None of the values below was calculated or measured; each is a machine-learned estimate of what the named method would yield. Some random noise has been added.

For the pair binding strength (energy by which the neutral pair lies below its separate neutral constituents) of monolayer MoSe2 in which a vacancy on the Se sublattice has captured an adsorbed Cu atom, estimated HSE06 yields 2.7 eV.
The estimated HSE06 number for the neutral-pair binding energy (positive when the pair is more stable than its separate neutral parts) of the 1NN complex of a single Mn atom replacing Ge with the Fe interstitial in SiGe, ordered as zinc blende (the real alloy is random) is 2.0 eV.
For a system consisting of Ge on a host lattice site at the interface of NbPt2 (relaxed from COD 1523673) on Si(110) (remark: an idealized interface), the estimated r2SCAN solute segregation energy (energy with the dopant at its preferred interface site less that with it in the semiconductor) is 0.2 eV.
The estimated HSE06 prediction for the binding energy (energy released when two neutral defects form a neutral pair) of the Na-on-W substitution and interstitial Ta on neighbouring sites in WSe2 (P63/mmc) is 6.1 eV.
Our estimated r2SCAN estimate of the relaxed separation work for the Ru(0001)/MoO2(100) (tugarinovite structure) stack with 3/4 ML of S between the layers (remark: not checked against measurements) is 0.1 J/m2.
The estimated r2SCAN work of adhesion (energy per area to part the interface into relaxed surfaces, leaving the impurity where the energy is lower) for a film of Cd(0001) on B-ended aluminium diboride-type HfB2(0001) with a sheet density of 1.2e15 S atoms per cm² at the interface (remark: not checked against measurements) is 0.7 J/m².
Estimated HSE06 puts the vacancy-dopant cluster binding energy (amount by which the neutral cluster lies below all its isolated neutral parts) for a vacancy whose nearest neighbours include one Zn and three Bi in silicon at about 7.28 eV.
The table lists the estimated HSE06 trapping energy (energy released when the neutral cluster binds one more neutral interstitial) for an extra Co atom between lattice sites bound to a dopant-vacancy complex of composition In3V in germanium as 1.1 eV.
System: Ga(010) in contact with ZrO2(110) (polar orthorhombic hafnia structure) across an interface containing F at an areal density of 11.7 nm^-2 (remark: this method failed a lab check: a work of adhesion's change between two substrates); functional: estimated r2SCAN+rVV10; relaxed film-substrate work of separation: 2.0 J/m².
With estimated HSE06, the pairing energy (isolated neutral defects minus neutral pair, positive if bound) for a complex of the Cl interstitial and the La_Ga substitutional defect at nearest-neighbour separation in GaSb (F-43m) is 1.47 eV.
Using estimated r2SCAN, we find that the segregation energy (energy change on moving the dopant from inside the semiconductor to its most stable interface site) for the HfMo2/Si(110) heterointerface hosting an interstitial Cu atom (remark: an idealized interface) is about -2.40 eV.
Based on estimated r2SCAN, the relaxed work of separation (cost per unit area of detaching the film, with the impurity on the more favourable face) for a layer of Ga(010) on a substrate of WSi2(001) (molybdenum disilicide structure) with 13.0 atoms of Zr per square nanometre sandwiched between them (remark: not checked against measurements) is estimated at about 3.1 J/m2.
Method: estimated r2SCAN; property: minimum segregation energy (interface minus semiconductor interior, at the most favourable site); structure: one Na atom in an interstitial position placed at the ScSb-on-Ge(001) interface (remark: an idealized interface); value: -1.3 eV.
